Machine-learning estimates, not calculations

1. wurtzite GaN (P63mc), single Cr interstitial directly beside the Hf_Ga substitutional defect: ML-HSE06 (remark: shallow levels aren't counted) ε(+2/+1) referenced to the valence band edge 2.1 eV
2. β-Ga2O3, O vacancy and a single Sr atom replacing Ga side by side: ML-estimated HSE06 binding energy (positive if they attract) (Sr_Ga(-1) + v_O(0) → Sr_Ga–v_O(-1)) 0.54 eV
3. wurtzite AlN, P_Al-V_Al pair: surrogate HSE06 binding energy for E_F pinned at the conduction band's bottom -0.48 eV
4. zinc-blende AlAs, K_Al-Lu_Al pair: ML-HSE06 binding energy (positive if they attract) (K_Al(-1) + Lu_Al(0) → K_Al–Lu_Al(-1)) 0.14 eV
5. GaSb-I, Cu interstitial with a single Sb interstitial as its nearest neighbour: estimated HSE06 binding energy (positive if they attract) (between neutral defects) 0.74 eV
6. C-type Sc2O3, Ge on Sc's site next to In on Sc's site: ML-estimated HSE06 pair binding energy for a Fermi level at mid-gap 0.12 eV
7. zinc-blende SiGe (F-43m), Sn substituting for Si with substitutional P on the Si site as its nearest neighbour, an ordered alloy: ML-predicted HSE06 binding energy (positive if they attract) (Fermi level at mid-gap) 0.03 eV
8. InGaZnO4 (P2/m), nearest-neighbor pair of titanium in place of one gallium atom and oxygen substituting for gallium, an ordered alloy: ML-HSE06 (remark: shallow levels aren't counted) ε(+3/+2) − E_V 0.19 eV
9. hexagonal La2O3, complex of substitutional Sb on the La site and an extra O atom between lattice sites at nearest-neighbour separation: surrogate HSE06 association energy for Sb_La(0) + O_i(-2) → Sb_La–O_i(-2) 0.73 eV
10. 4H-SiC, single Au atom replacing C adjacent to As occupying one Si site: ML-HSE06 binding energy (positive if they attract) (As_Si(+1) + Au_C(0) → As_Si–Au_C(+1)) 0.78 eV
11. bixbyite In2O3, single H interstitial as a nearest neighbour of a single Mo atom replacing In: ML-predicted HSE06 (remark: shallow levels aren't counted) energy of the +4/+3 transition below the conduction band bottom 1.28 eV
12. In0.5Ga0.5As, with In and Ga in alternate (001) planes (the real alloy is mostly random), H_i defect as a nearest neighbour of Zn at a site normally held by In: ML-estimated HSE06 defect-pair binding energy for Zn_In(-1) + H_i(+1) → Zn_In–H_i(0) 0.69 eV
13. molybdenite (MoS2) (P63/mmc), nearest-neighbor pair of Ca on the Mo site and a Br atom occupying a S site: ML-estimated HSE06 binding energy in the neutral charge state 2.11 eV
14. monoclinic HfO2, complex of the K_Hf substitutional defect and the F interstitial at nearest-neighbour separation: ML-predicted HSE06 binding energy when E_F lies at the conduction band's bottom 0.29 eV
15. alpha-quartz GeO2 (P3121), N-on-O substitution and a single Zn atom replacing Ge side by side: ML-HSE06 complex binding energy, N_O(0) + Zn_Ge(-2) → N_O–Zn_Ge(-2) 0.12 eV
16. Y3Al5O12, interstitial Sb carrying total charge +3, garnet: ML-HSE06 rate-limiting migration barrier 1.4 eV